Estimated by a model fitted to DFT

## cubic RuAl(111)/orthorhombic ThS2(001) interface
surrogate r²SCAN+rVV10 results
remark: this method failed a lab check: work of separation
work of separation: 2.84 J/m2

## rhombohedral BaSnF6(01-12)/trigonal GeO2(01-11) interface
surrogate r²SCAN+rVV10 results
work of separation: 1.35 J/m2

## Fd-3m ZrW2(110) on Pnma ZrPtGe(100)
surrogate r²SCAN+rVV10 results
work of separation: 4.33 J/m2

## fcc Cu(111)/monoclinic In6S7(001) interface
surrogate r²SCAN+rVV10 results
remark: this method failed a lab check: work of separation
work of separation: 1.36 J/m2

## oP10-CrB4(100)/tetragonal CdSiAs2(101) interface
surrogate r²SCAN+rVV10 results
remark: this method failed a lab check: work of separation
work of separation: 2.41 J/m2

## Pm-3m HoTl(100) on Fm-3m ScSe(100)
surrogate r²SCAN+rVV10 results
work of separation: 1.74 J/m2

## cubic LaPt2(111)/rhombohedral La4Ti3O12(01-12) interface
surrogate r²SCAN+rVV10 results
remark: this method failed a lab check: work of separation
work of separation: 2.45 J/m2

## monoclinic ZrTe3(001)/hexagonal Pr(0001) interface
surrogate r²SCAN+rVV10 results
work of separation: 1.78 J/m2

## body-centered cubic Na(110)/face-centered cubic Al(110) interface
surrogate r²SCAN+rVV10 results
work of separation: 0.91 J/m2

## cubic GaSb(111)B/rhombohedral MgTiO3(0001) interface
surrogate r²SCAN+rVV10 results
work of separation: 1.01 J/m2

## P-3m1 Cs2PtC2(10-10) on R3m MoS2(0001)
surrogate r²SCAN+rVV10 results
work of separation: 0.33 J/m2

## I41md NbAs(001) on I4/mcm W2B(001)
surrogate r²SCAN+rVV10 results
work of separation: 4.87 J/m2

## orthorhombic CaZrO3(100)/tetragonal BiOCl(001) interface
surrogate r²SCAN+rVV10 results
work of separation: 0.44 J/m2

## β-Co(111)/tetragonal Zr3Te(101) interface
surrogate r²SCAN+rVV10 results
work of separation: 3.01 J/m2

## rhombohedral LaAlO3(10-14)/orthorhombic LaFeO3(100) interface
surrogate r²SCAN+rVV10 results
work of separation: 3.35 J/m2

## Fm-3m YH2(111) on Im-3m Mo(111)
surrogate r²SCAN+rVV10 results
work of separation: 2.28 J/m2

## rutile-type IrO2(100)/orthorhombic InI(111) interface
surrogate r²SCAN+rVV10 results
remark: this method failed a lab check: work of separation
work of separation: 1.63 J/m2

## CaF2-type NiSi2(110)/cubic ScNiBi(110) interface
surrogate r²SCAN+rVV10 results
remark: this method failed a lab check: work of separation
work of separation: 2 J/m2

## hexagonal Be(0001)/rhombohedral Ba2NF(10-14) interface
surrogate r²SCAN+rVV10 results
remark: this method failed a lab check: work of separation
work of separation: 1 J/m2

## cubic LaZn(100)/orthorhombic Ca2Sn(001) interface
surrogate r²SCAN+rVV10 results
remark: this method failed a lab check: work of separation
work of separation: 1.43 J/m2

## NiAs-type RhTe(10-10)/tetragonal AlGaAs2(112) [zincblende (110)] interface
surrogate r²SCAN+rVV10 results
remark: this method failed a lab check: work of separation
work of separation: 1.1 J/m2

## cubic RbCl(100)/scheelite-type CaZnF4(001) interface
surrogate r²SCAN+rVV10 results
work of separation: 0.36 J/m2

## film of Au(111) on CuAl2-type Ta2Si(101)
surrogate r²SCAN+rVV10 results
remark: this method has passed no lab check, and failed one on pairs that react
work of separation: 2.99 J/m2

## film of Na(110) on rock salt-type MgO(001)
surrogate r²SCAN+rVV10 results
remark: this method failed a lab check: a work of adhesion's change between two substrates
work of separation: 0.21 J/m2